Values estimated by a neural network for materials that may not exist (not simulated directly)

[ML-DFT-r2SCAN] Pr2(I2O6)(IO3)4 in P21/c: mean lattice thermal conductivity with one isotope of each element at 300 K by the Boltzmann equation in r2SCAN = 1.2 W/(m K)